Approximate values from a learned model (not first-principles results)

Cmcm YSi(001) on Fd-3m Ca2Nb2O7(110)
functional: ML-r²SCAN+rVV10 with HSE06 band edges
remark: this method failed a lab check
Schottky barrier height for electrons: 0.2 eV

Cs8Hf15Se31O15 (Pmm2)
functional: ML-r²SCAN
high-frequency dielectric constant: 5.3